{"formula": "PdC10Br2H8F4", "sg": "#2", "xc": "ML-r2SCAN+rVV10", "predicted Eg [eV]": 2.29}
{"formula": "CuAu(101) in contact with Pt2Si(100)", "xc": "ML-r2SCAN+rVV10", "remark": "this method failed a lab check", "W_sep [J m-2]": 2.72}
{"formula": "AcY2LuTeSe5", "sg": "#1", "xc": "ML-DFT-r2SCAN", "CBM effective mass [mₑ]": 0.67}
{"formula": "vanadium telluride V3Te4", "sg": "#12", "xc": "ML-DFT-r2SCAN", "intraband plasma frequency [eV]": 1.11}
{"formula": "Pr2YScCuO7", "sg": "#136", "xc": "ML-r2SCAN+rVV10, without spin-orbit coupling, averaged at 300 K, over all directions", "average hole effective mass [mₑ]": 1.42}
{"formula": "potassium lithium indium arsenide K2LiInAs2", "sg": "#64", "case": "Pm replacing In, at the defect's most favorable μ limit", "xc": "ML-r2SCAN+rVV10 with HSE06 band edges", "remark": "further charges may be stable", "midgap formation energy [eV]": 0.73}
{"formula": "YB2 on O-terminated diamond(001)", "xc": "ML-DFT-r2SCAN", "interfacial energy per unit area (γ_int) [J m-2]": -4.84}
{"formula": "magnesium scandium molybdenum oxide MgSc2MoO6", "sg": "#158", "xc": "ML-DFT-HSE06", "predicted Eg [eV]": 1.90}
{"formula": "Zn3InGaN4", "sg": "P63cm", "case": "(11-20) surface, from the bulk band edges", "xc": "ML-DFT-r2SCAN", "ionisation energy [eV]": 4.92}
{"formula": "intermetallic KNaMn6Pd4", "sg": "#123", "xc": "ML-r2SCAN+rVV10", "enthalpy of formation [eV/atom]": -0.21}
{"formula": "SrMgAl4Zn4Pt12", "sg": "P1", "xc": "ML-DFT-r2SCAN", "enthalpy of formation [eV/atom]": -0.83}
{"formula": "Mg2BeB2C3", "sg": "#38", "case": "(3 0 2) surface plane", "xc": "ML-DFT-r2SCAN", "WF [eV]": 3.74}
{"formula": "intermetallic Zr6InGa2", "sg": "#127", "xc": "ML-DFT-r2SCAN", "predicted Eg [eV]": 0.00}
{"formula": "WS2 (tungsten disulfide)", "sg": "#160", "case": "Cl replacing S", "xc": "ML-r2SCAN+rVV10 with HSE06 band edges", "remark": "further charges may be stable", "acceptor level (0/-1) above Ev [eV]": 1.49}
{"formula": "palladium rhodium carbide Pd6RhC2", "sg": "#5", "xc": "ML-DFT-r2SCAN", "predicted Eg [eV]": 0.00}
{"formula": "rhombohedral SrCN2(01-12) with a tetragonal Ti5Se4(100) overlayer", "xc": "ML-r2SCAN+rVV10 with HSE06 band edges", "remark": "this method failed a lab check", "Schottky barrier to the conduction band [eV]": 1.75}
{"formula": "PdPtCuAu", "sg": "P-3m1", "xc": "ML-DFT-r2SCAN", "modulus of elasticity in shear [GPa]": 51}
{"formula": "K2VPd2Se3S4", "sg": "P21/c", "case": "(100) surface", "xc": "ML-r2SCAN+rVV10", "ionisation energy [eV]": 4.47}
{"formula": "intermetallic NbPd3", "sg": "#139", "case": "neutral vacant Pd site, under palladium-rich conditions", "xc": "ML-DFT-r2SCAN", "ΔEf [eV]": 2.03}
{"formula": "Ca6P2NBr3", "sg": "C2/m", "case": "(110) surface", "xc": "ML-r2SCAN+rVV10", "γ_surf [J m-2]": 0.68}
{"formula": "PdLa", "sg": "P63/mmc", "case": "La and Pd on each other's sites, charge: 0", "xc": "ML-DFT-r2SCAN", "energy cost of swapping two nearby atoms [eV]": 3.33}
{"formula": "Cs2CaF5·H2O", "sg": "#63", "xc": "ML-r2SCAN+U+rVV10", "remark": "without LO-TO splitting", "ω_max(Γ) [cm-1]": 3603}
{"formula": "calcium zirconium iron sulfide Ca3Zr3Fe2S11", "sg": "#146", "xc": "ML-r2SCAN+rVV10", "remark": "without LO-TO splitting", "ω_max(Γ) [cm-1]": 363}
{"formula": "Zr5Ge3 on AlGaN2(0001)", "xc": "ML-DFT-r2SCAN", "interfacial energy per unit area (γ_int) [J m-2]": 0.80}